# Approximate values from a learned model for real and hypothetical materials

Task: estimate the ML model of a dielectric-dependent hybrid + SOC result for β-Ga₀.₅Al₁.₅O₃/β-Al₁.₂₅In₀.₂₅Ga₀.₅O₃, (2̄01) orientation, at the in-plane lattice constant of β-AlGaO₃ (remark: this method failed a lab check).
Answer: electron barrier from the first layer into the second -0.52 eV

Task: estimate the ML model of a dielectric-dependent hybrid + SOC result for SrHfO3/CaSnO3 on SrSnO3(001) (remark: this method failed a lab check).
Answer: electron barrier from the first layer into the second -2.03 eV

Task: estimate the ML model of a dielectric-dependent hybrid + SOC result for Ba₀.₅Sr₀.₅Zr₀.₂₅Sn₀.₇₅O₃/Pb₀.₅Ba₀.₅TiO₃, (001) orientation, at the in-plane lattice constant of SrTiO₃ (remark: this method failed a lab check).
Answer: electron barrier from the first layer into the second -1.40 eV

Q: What does an ML model of a dielectric-dependent hybrid + SOC give for β-Al₁.₂₅In₀.₂₅Ga₀.₅O₃/β-Al₁.₅In₀.₂₅Ga₀.₂₅O₃, (2̄01) orientation, at the in-plane lattice constant of β-Al₁.₂₅In₀.₂₅Ga₀.₅O₃ (remark: this method failed a lab check)?
A: The electron barrier from the first layer into the second is 0.24 eV.